Read every value below as a machine-learned estimate of what the stated method would give, not as a calculation or measurement. Some random noise has been added.

Result for SiGe, ordered as zinc blende (the real alloy is random) with an extra Ag atom between lattice sites sitting right next to vanadium substituting for Si, ML-HSE06 level, defect binding energy (pair and separate parts all uncharged, positive means bound): about 1.9 eV.
Note on an interface between EuSi2 and Si(110) containing Be occupying one Si site (remark: an idealized interface): bulk-to-interface transfer energy (dopant energy at the best interface site minus that in the semiconductor) with ML-r2SCAN is about -2.20 eV.
[ML-HSE06] The binding energy (cost of moving the two defects far apart, all species neutral) for a pair of adjacent defects in InGaAs2 (P-4m2) comprising one Si atom in place of a host As atom and the Sb_As substitutional defect is about 0.2 eV.
We report the ML-HSE06 neutral-state binding energy for P substituting for Hf directly beside the Sc_i defect in HfO2 (Pca21) as about 4.06 eV.
According to ML-r2SCAN, the bulk-to-interface transfer energy (dopant energy at the best interface site minus that in the semiconductor) for an extra Pd atom between lattice sites at the interface between Zn and Si(111) (remark: an idealized interface) equals -1.8 eV.
For the Pt(111)/GeO2(110) (rutile structure) junction incorporating H at a dose of 9.8e14 cm^-2 (remark: not checked against measurements), the work of separation (relaxed, with the impurity staying on whichever surface gives the lower energy) expected from ML-r2SCAN is 0.3 J/m².
The entry for the TiAl(101)/La2SiO5(-101) (X1 oxyorthosilicate structure) interface with 13.8 atoms of C per square nanometre (remark: not checked against measurements) records the ML-r2SCAN relaxed interfacial work of separation as 0.8 J/m2.
